Machine-learning estimates, not calculations

wurtzite GaN, one Nb atom in place of a host Ga atom and Sn on the Ga sublattice side by side / ML-predicted HSE06 / energy lowering upon pairing, Nb_Ga(+1) + Sn_Ga(+1) → Nb_Ga–Sn_Ga(+2) -0.36 eV